Estimates for ideal, clean interfaces

Formula	Method	Remark	Interfacial work of separation [J/m^2]
P4/mmm CuAu(101) on Fm-3m Ag(110)	surrogate r2SCAN+rVV10	-	2.2
P-3m1 Sb2Te(0001) on P4mm PbTiO3(100)	surrogate r2SCAN+rVV10	this method failed a lab check: work of separation	0.4
FeRh(100)/KDyS2(10-14)	surrogate r2SCAN+rVV10	this method failed a lab check: work of separation	1.8
P-3m1 Ta2C(01-11) on R-3m RbHoSe2(11-20)	surrogate r2SCAN+rVV10	this method failed a lab check: work of separation	1.4
Nb3Se4(10-10)/BeS(110)	surrogate r2SCAN+rVV10	this method failed a lab check: work of separation	1.1
Pmn21 WTe2(001) on R-3m KDyS2(0001)	surrogate r2SCAN+rVV10	this method failed a lab check: work of separation	0.2
Pbam Y4C5(100) on I41/a SrWO4(001)	surrogate r2SCAN+rVV10	this method failed a lab check: work of separation	1.1
AuSn(10-11)/Pb(110)	surrogate r2SCAN+rVV10	-	1.3
RbN3(001)/NaF(100)	surrogate r2SCAN+rVV10	-	0.2
Al-terminated V2AlC(0001)–CuZn(110) interface	surrogate r2SCAN+rVV10	this method has passed no lab check, and failed one on pairs that react	2.9
Sb2Te2Se(0001)/RbSmO2(0001)	surrogate r2SCAN+rVV10	-	0.3
R32 Ni3S2(10-11) on P63/mmc Er(10-10)	surrogate r2SCAN+rVV10	-	3.4
Ti-terminated Ti5Si3(0001)–Ce(111) interface	surrogate r2SCAN+rVV10	this method has passed no lab check, and failed one on pairs that react	2.7
I-42d CuInS2(101) on Fd-3m Si(100)	surrogate r2SCAN+rVV10	-	1.5
MnGa(001)/Re(10-10)	surrogate r2SCAN+rVV10	-	4.6
P-4m2 AlGaAs2(100) [zincblende (110)] on Pnma YScO3(100)	surrogate r2SCAN+rVV10	-	1.9
La10Si8O3(10-10)/SrSb2O6(11-20)	surrogate r2SCAN+rVV10	this method failed a lab check: work of separation	2.8
ZrC(100)/BaMg2Sb2(0001)	surrogate r2SCAN+rVV10	this method failed a lab check: work of separation	1.2
I41md NbP(101) on F-43m CdS(100)	surrogate r2SCAN+rVV10	this method failed a lab check: work of separation	2.4
Pm-3m ThRh3(110) on I4/mmm VNi3(001)	surrogate r2SCAN+rVV10	-	5
LaLuO3(100)/CaS(100)	surrogate r2SCAN+rVV10	-	0.8
RhTe(10-11)/LuTaO4(010)	surrogate r2SCAN+rVV10	this method failed a lab check: work of separation	0.7
Mo2N(100)–Co(0001) interface	surrogate r2SCAN+rVV10	this method has passed no lab check, and failed one on pairs that react	3.7
WSi2(001)/hexagonal MoS2(0001)	surrogate r2SCAN+rVV10	this method failed a lab check: work of separation	0.5